A fitted model's guesses for materials that may not exist

Task: estimate the ML-r2SCAN+rVV10 result for melt-quenched amorphous Al69N17H14 (density 2.402 g/cm³) (remark: a learned potential made the glass).
Answer: formation energy -0.28 eV/atom

Q: What does ML-r2SCAN+rVV10 give for melt-quenched amorphous Bi2O3–Ta2O5 (64 mol% Bi2O3, 36 mol% Ta2O5) (remark: a learned potential made the glass)?
A: The formation energy is -2.10 eV/atom.

Q: What does ML-r2SCAN+rVV10 give for amorphous Hf66Cu34 oxide (remark: a learned potential made the glass)?
A: The formation energy is -3.11 eV/atom.

Q: What does ML-r2SCAN+rVV10 give for melt-quenched amorphous La0.81Al0.19O1.09N0.27 (remark: a learned potential made the glass)?
A: The formation energy is -3.12 eV/atom.

Task: estimate the ML-r2SCAN+rVV10 result for melt-quenched amorphous Al0.42Si0.32Hf0.2La0.06O1.44N0.21 (remark: a learned potential made the glass).
Answer: formation energy -2.99 eV/atom

Q: What does ML-r2SCAN+rVV10 give for melt-quenched amorphous HfO2–La2O3–Al2O3–Ta2O5 (54 mol% HfO2, 22.6 mol% La2O3, 16.8 mol% Al2O3, 6.6 mol% Ta2O5) (remark: a learned potential made the glass)?
A: The formation energy is -3.60 eV/atom.

Q: What does ML-r2SCAN+rVV10 give for melt-quenched amorphous TiO2-CaO-Al2O3 (molar ratio 82.7:12.6:4.7) (remark: a learned potential made the glass)?
A: The formation energy is -3.33 eV/atom.

Q: What does ML-r2SCAN+rVV10 give for melt-quenched amorphous ZnO–TeO2–WO3 (50 mol% ZnO, 42 mol% TeO2, 8 mol% WO3) (remark: a learned potential made the glass)?
A: The formation energy is -1.50 eV/atom.

Task: estimate the ML-r2SCAN+rVV10 result for amorphous Te75Ba25 oxide (remark: a learned potential made the glass).
Answer: formation energy -1.58 eV/atom

Q: What does ML-r2SCAN+rVV10 give for melt-quenched amorphous GeO2-SiO2-TiO2 (molar ratio 40:36:24) (remark: a learned potential made the glass)?
A: The formation energy is -2.53 eV/atom.

Q: What does ML-r2SCAN+rVV10 give for amorphous Sb54Zn28Al18 oxide (remark: a learned potential made the glass)?
A: The formation energy is -1.84 eV/atom.

Task: estimate the ML-r2SCAN+rVV10 result for amorphous Si83B13Al4 oxide (remark: a learned potential made the glass).
Answer: formation energy -2.93 eV/atom

Task: estimate the ML-r2SCAN+rVV10 result for melt-quenched amorphous Si0.72Al0.28O0.66N0.8 (remark: a learned potential made the glass).
Answer: formation energy -1.91 eV/atom

Task: estimate the ML-r2SCAN+rVV10 result for melt-quenched amorphous Te72B17Sb11 (remark: a learned potential made the glass).
Answer: formation energy 0.04 eV/atom

Q: What does ML-r2SCAN+rVV10 give for melt-quenched amorphous Zr0.81Mg0.14Sr0.05O1.38N0.28 (remark: a learned potential made the glass)?
A: The formation energy is -3.20 eV/atom.

Task: estimate the ML-r2SCAN+rVV10 result for melt-quenched amorphous As55Te38In7 (remark: a learned potential made the glass).
Answer: formation energy 0.06 eV/atom